Rough figures, taken from calculations and perturbed at random

According to approximate HSE06, a Sc atom occupying a Ga lattice site next to a N-site vacancy in wurtzite gallium nitride (P6_3mc, #186) has a transition level above valence band (0/-1) of 2.86 eV.